Estimated by a model fitted to DFT

Task: estimate the estimated HSE06 hybrid DFT result for iodine diffusing interstitially in monoclinic hafnia (space group P2$_1$/c, monoclinic) (q=-1).
Answer: migration barrier 1.68 eV